Approximate values from a learned model for possibly hypothetical materials:

ML-r2SCAN+U run on CsFeO2 (P1), at 300 K finished: percentage of lattice thermal conductivity from wave-like tunnelling = 19.2